{"formula": "CuZn(110) on ZrO2(111) (baddeleyite structure)", "xc": "ML-r2SCAN+rVV10 with HSE06 band edges", "electron barrier [eV]": 1.32}
{"formula": "amorphous Ge26Sb6Ga7Se40S21", "xc": "ML-r2SCAN+D3", "remark": "a learned potential made the glass", "estimated gap without tail states [eV]": 1.79}
{"formula": "Sc6Ir4Pb2O21(110)", "sg": "#87", "xc": "ML-r2SCAN", "surface energy [J/m2]": 1.20}
{"formula": "BaHfS3", "sg": "#12", "xc": "ML-r2SCAN and r2SCAN+rVV10", "static dielectric constant": 35.0}
{"formula": "Bi0.5La0.5InO3/CaSnO3 interface on Ba0.5Pb0.5TiO3(001)", "xc": "an ML model of a dielectric-dependent hybrid with spin–orbit coupling", "remark": "this method failed a lab check", "hole barrier from the first layer into the second [eV]": 1.57}
{"formula": "non-crystalline Sn–Ge–Te (39 at.% Sn, 35 at.% Ge and 26 at.% Te)", "xc": "ML-r2SCAN+rVV10", "remark": "a learned potential made the glass", "formation energy [eV/atom]": 0.07}
{"formula": "Ag2CdSiTe4", "sg": "#121", "case": "N_Si defect", "xc": "ML-r2SCAN+rVV10 with HSE06 band edges", "remark": "further charges may be stable", "transition level above valence band (0/-1) [eV]": 0.45}
{"formula": "CaMg2Bi2 (0001) on a Dy2O3 (110) substrate", "xc": "ML-r2SCAN+rVV10 with HSE06 band edges", "remark": "4f levels left out", "valence offset (film less substrate) [eV]": 4.41}